Task: estimate the ML-r2SCAN with spin–orbit coupling result for triclinic Se₈H₁₆Cl₂N₂OPtS [P1̄].
Answer: Eg (r2SCAN+SOC) 1.55 eV

Q: What does ML-r2SCAN with spin–orbit coupling give for K3BrCl2 [Cc]?
A: The Eg (r2SCAN+SOC) is 5.18 eV.

Q: What does ML-r2SCAN with spin–orbit coupling give for SrSc2S4 [Pnma]?
A: The Eg (r2SCAN+SOC) is 1.71 eV.

Task: estimate the ML-r2SCAN with spin–orbit coupling result for monoclinic SnP₂ [P2₁/c].
Answer: Eg (r2SCAN+SOC) 0.23 eV